Every entry in this file is a machine-learned estimate of what the listed functional would return, not a calculated or measured result. Some random noise has been added.

Going by estimated HSE06, the sequential binding energy (energy with which the preformed neutral cluster holds one further neutral interstitial) for a single GaV defect in silicon after capturing Ru at an interstitial site should be 3.81 eV.
The entry for Pb-ended tetragonal perovskite-type PbTiO3(100) coated with Pb(111), with Ti at a coverage of 1/4 ML at the boundary (remark: not checked against measurements) records the estimated r2SCAN film-substrate work of separation (including relaxation, with the impurity remaining on the surface where it is more stable) as 0.00 J/m2.
For a system consisting of interstitial Cl located at the Si(111)/W5Si3 boundary (remark: an idealized interface), the estimated r2SCAN interface segregation energy is -2.98 eV.
Note that the estimated HSE06 neutral-state binding energy for Nb on the Si sublattice adjacent to W on the Si sublattice in SiGe, ordered as zinc blende (the real alloy is random) is 1.5 eV.
